SiO2-Sc2O3-La2O3 glass (18.9 mol% Sc2O3 and 6.9 mol% La2O3, balance SiO2)
functional: ML-r2SCAN
remark: a learned potential made the glass
formation energy: -3.23 eV atom⁻¹